Estimated by a model fitted to DFT

- diamond, Ga occupying one C site next to Mg on the C sublattice: ML-predicted HSE06 neutral-state association energy 4.69 eV
- α-GaN, vanadium at an interstitial site complexed with Li at an interstitial site: ML-HSE06 binding energy E_b for neutral pair from neutral constituents (positive means attraction) 0.51 eV
- ferroelectric orthorhombic HfO2, nearest-neighbor pair of Sc in place of one Hf atom and substitutional Cu on the Hf sublattice: ML-estimated HSE06 binding energy (positive if they attract) (between neutral defects) 0.93 eV
- α-quartz SiO2 (P3221), N at an interstitial site and B substituting for Si side by side: estimated HSE06 Fermi-level-dependent binding energy at the conduction band's bottom -1.04 eV
- wurtzite AlN (P63mc), Be-on-Al substitution paired with N at an interstitial site at nearest-neighbour distance: ML-predicted HSE06 association energy for Be_Al(0) + N_i(+2) → Be_Al–N_i(+2) 2.51 eV
- β-Si3N4, single P atom replacing Si immediately neighbouring one Y atom in place of a host Si atom: ML-predicted HSE06 association energy for P_Si(-3) + Y_Si(-1) → P_Si–Y_Si(-4) -0.85 eV
- rhombohedral LaAlO3 (R-3c), vacancy of Al next to interstitial vanadium (V, which isn't a vacancy): surrogate HSE06 hybrid DFT pairing energy for (V_Al-vanadiumᵢ)′′ from V_Al′′′ + vanadiumᵢ• (energy cost of separating the pair) 2.03 eV
- zinc-blende InP, nearest-neighbour pair of S occupying one P site and a single K interstitial: ML-estimated HSE06 binding energy for S_P(+1) + K_i(+1) + 2 e⁻ → S_P–K_i(0) -0.35 eV